Surrogate-model predictions

With surrogate HSE06, we obtain for the first-neighbour pair formed by the Hf-on-Al substitution and the Mo_Al substitutional defect in theta-Al2O3 a charge-conserving binding energy for Hf_Al(+1) + Mo_Al(0) → Hf_Al–Mo_Al(+1) of 0.26 eV.